Surrogate-model predictions

4H-SiC (P63mc), Se on the Si sublattice paired with a single O interstitial at nearest-neighbour distance by ML-predicted HSE06 => binding energy, neutral complex from neutral partners 1.87 eV
diamond cubic Si (Fd-3m), complex of a Bi_Si substitution and a Fe_i interstitial by estimated HSE06 => binding energy (positive if they attract) (Bi_Si(+1) + Fe_i(0) → Bi_Si–Fe_i(+1)) 0.03 eV